Machine-learning estimates, not calculations

[surrogate r²SCAN+rVV10] P4/mmm NbIr (101)/Ibam Ba2ZnAs2 (010) (remark: this method failed a lab check: work of separation): work of separation = 1.68 J/m²
[surrogate r²SCAN+rVV10] I-43d Cu15Si4(110) on R-3m NaTlO2(10-14) (remark: this method failed a lab check: work of separation): work of separation = 1.4 J/m²
[surrogate r²SCAN+rVV10] C2/m Nb2Se (001)/P-3m1 CaMg2As2 (10-11) (remark: this method failed a lab check: work of separation): work of separation = 0.77 J/m²
[surrogate r²SCAN+rVV10] P6_3/mmc Hf (0001)/Fm-3m Rb2S (111) (remark: this method failed a lab check: work of separation): work of separation = 0.75 J/m²